Surrogate-model predictions for real and hypothetical materials (not first-principles results).

Task: estimate the ML-r²SCAN result for Pt$_2$Zr (Immm).
Answer: compression modulus 207 GPa

Q: What does ML-r²SCAN give for Ni4Rh4Zn (I4/mmm)?
A: The compression modulus is 214 GPa.

Q: What does ML-r²SCAN give for Ta2Nb2AuC3 (P63/mmc)?
A: The compression modulus is 252 GPa.

Task: estimate the ML-r²SCAN result for Ga$_2$SrAs$_2$ (P6$_3$/mmc).
Answer: compression modulus 58 GPa

Task: estimate the ML-r²SCAN result for YCa$_4$S$_5$ (I4/mmm).
Answer: compression modulus 68 GPa

Q: What does ML-r²SCAN give for V$_{12}$Nb$_{12}$Y$_9$Yb$_2$ (Pm$\bar{3}$m)?
A: The compression modulus is 80 GPa.

Q: What does ML-r²SCAN+U give for Ni2Ge3F10 (C2/m)?
A: The compression modulus is 25.1 GPa.

Q: What does ML-r²SCAN+U give for LiVBO4 (Cmcm)?
A: The compression modulus is 150 GPa.

Q: What does ML-r²SCAN give for MgGa4Te7 (Imm2)?
A: The compression modulus is 27.0 GPa.

Task: estimate the ML-r²SCAN result for Sc6Pb3Cl2O9F12 (P31m).
Answer: compression modulus 57 GPa

Q: What does ML-r²SCAN give for RhAlNb$_{15}$Ce$_3$ (Pmma)?
A: The compression modulus is 127 GPa.

Q: What does ML-r²SCAN give for SiBiSb$_3$O$_8$ (P$\bar{1}$)?
A: The compression modulus is 29.4 GPa.

Q: What does ML-r²SCAN give for Tl3La2CeS6 (C2/m)?
A: The compression modulus is 40.8 GPa.

Task: estimate the ML-r²SCAN+rVV10 result for SnKCl$_2$F (P2$_1$/m).
Answer: compression modulus 18.0 GPa

Q: What does ML-r²SCAN give for CaZnTi2O6 (C2/c)?
A: The compression modulus is 87 GPa.

Q: What does ML-r²SCAN+rVV10 give for MgZn2Cr2O8F2 (Cm)?
A: The compression modulus is 75 GPa.